Crystal & Symmetry & Method & Result \\
\hline
SrBi$_2$Ta$_2$O$_9$ & No. 1 & ML-r²SCAN shifted to the HSE06 gap + SOC & index of refraction for c-polarized light (589 nm) 2.29 \\
AlNbO$_4$ & No. 1 & ML-r2SCAN & estimated volume deformation potential of the band gap a$_V$ -0.57 eV \\
WMnB & Pnma & ML-r2SCAN & elastic stiffness C66 248.0 GPa \\
Al$_2$Co$_7$CuNi$_2$P$_2$ & No. 123 & ML-r2SCAN & v$_F$,rms 3.14 ×10⁵ m/s \\